Within ML-r2SCAN+rVV10, a-Zn0.69Ge0.28Al0.03O1.295 (remark: a learned potential made the glass) is found to have an E_form of -1.7 eV/atom. Within ML-r²SCAN, Sr4CuAgPb3Se4S4 (P2, No. 3) is found to have a modulus of rigidity (G) of 25 GPa.